Estimated by a model fitted to DFT

RuAl(110) on Sr-ended SrMoO3(001) (cubic perovskite structure) by estimated r2SCAN+rVV10 (remark: this method has passed no lab check, and failed one on pairs that react) => work of separation (WoS) 1.21 J m-2
film of Cr(110) on LiYF4(112) (scheelite structure) by estimated r2SCAN+rVV10 (remark: this method failed a lab check: a work of adhesion's change between two substrates) => work of separation (WoS) 0.83 J m-2
LiPb(01-12)/Pr2O2Te(103) by estimated r2SCAN+rVV10 (remark: this method failed a lab check: work of separation) => work of interfacial separation 0.74 J m-2
HfN(100)/Pb(100) by estimated r2SCAN+rVV10 => work of interfacial separation 1.32 J m-2
film of Al(111) on Ti-ended Ti2GaC(0001) (211 MAX structure) by estimated r2SCAN+rVV10 (remark: this method has passed no lab check, and failed one on pairs that react) => work of separation (WoS) 3.74 J m-2
TlInS2(0001)/BiOCl(001) by estimated r2SCAN+rVV10 => work of interfacial separation 0.22 J m-2
YSi(111)/Pd7Se2(001) by estimated r2SCAN+rVV10 => work of interfacial separation 2.93 J m-2
NiSi(011)/Ir(111) by estimated r2SCAN+rVV10 => work of interfacial separation 4.31 J m-2
P-3m1 BaMg2Bi2(10-11) on I-42d CuAlS2(101) by estimated r2SCAN+rVV10 => work of interfacial separation 0.65 J m-2
ZrRh3(110)/Pt3Si(10-1) by estimated r2SCAN+rVV10 => work of interfacial separation 4.7 J m-2
CaAg(111)/cubic C(110) by estimated r2SCAN+rVV10 (remark: this method failed a lab check: work of separation) => work of interfacial separation 2.17 J m-2
Pa-3 PdAs2(111) on Pm-3m YAg(111) by estimated r2SCAN+rVV10 => work of interfacial separation 3.56 J m-2
Ir(111)/In2Ge2O7(010) by estimated r2SCAN+rVV10 (remark: this method failed a lab check: work of separation) => work of interfacial separation 1.72 J m-2
Cu3Au(100)/Ba2ZrS4(001) by estimated r2SCAN+rVV10 (remark: this method failed a lab check: work of separation) => work of interfacial separation 1.27 J m-2
TiAl3(101)/AgInO2(01-12) by estimated r2SCAN+rVV10 (remark: this method failed a lab check: work of separation) => work of interfacial separation 2.62 J m-2
BaAg5(10-10)/AlB2(10-12) by estimated r2SCAN+rVV10 => work of interfacial separation 1.74 J m-2